formula & symmetry & system & method & remark & result \\
\hline
Mg$_{3}$Al$_{2}$P$_{2}$O$_{3}$ & C2/c & - & ML-r²SCAN & - & highest zone-center longitudinal optical phonon frequency 794 1/cm \\
KNaCrO4 & Pna21 & - & ML-r²SCAN shifted to the HSE06 gap & - & n$_{∞}$ 1.8 \\
ZnSnP2 & I-42d & Ti on Sn's site, in the growth that favours it most & ML-r²SCAN with HSE06 band edges & further charges may be stable & energy of formation for net charge 0 with the electron chemical potential at the VBM 1.6 eV \\
Y$_{3}$AuMg$_{3}$Ge$_{2}$ & Cmmm & - & ML-r²SCAN & - & visible transmittance T$_{vis}$ at a film thickness of 10 nm 22 % \\
PtBa$_{2}$Ir$_{2}$ & P4/mbm & - & ML-r²SCAN & - & 12 component of the elastic stiffness tensor in Voigt notation 67 GPa \\
β-CuSe & - & - & ML-r²SCAN & - & ε$_{2}$ at 3 eV excluding the intraband (Drude) term 4.6 \\
InAl$_{2}$Sb$_{3}$ & Cmc2$_{1}$ & - & ML-r²SCAN+rVV10 & - & splitting between the lowest and second-lowest conduction bands 0.0 eV \\
KIn$_{5}$Se$_{8}$ & F-43m & - & ML-r²SCAN & - & splitting between the lowest and second-lowest conduction bands 1.4 eV \\
amorphous 64.6ZnO·22In$_{2}$O$_{3}$·13.4MgO & - & - & ML-r²SCAN+rVV10 & a learned potential made the glass & bond length (mean) 2.06 angstrom \\
Bi$_{2}$PtO$_{4}$ & P4/ncc & - & ML-r²SCAN & - & Fermi velocity v$_{F}$ (rms) 3.2 ×10⁵ m/s \\
ZrAuTe & P6$_{3}$/mmc & - & ML-r²SCAN+rVV10 & - & reflectivity (633 nm) 46 % \\
Zn$_{2}$CrTa$_{2}$O$_{8}$ & P4/n & - & ML-r²SCAN+U & - & Poisson coefficient 0.35 \\
Ba$_{2}$BiO$_{3}$Br & Pnma & - & ML-r²SCAN & - & lattice vibrational free energy at 298 K -22 meV/atom \\
Sc$_{2}$Pd$_{2}$In & P4/mbm & - & ML-r²SCAN & - & bare Drude plasma energy 3.9 eV \\
Bi$_{28}$H$_{36}$O$_{2}$S$_{4}$Ge$_{2}$ & P-1 & - & ML-r²SCAN+rVV10 & - & energy separation ΔE to the next valence band 0.15 eV \\
Sr$_{4}$CuIn$_{2}$ & R-3m & - & ML-r²SCAN & - & reflectivity (550 nm) 49 % \\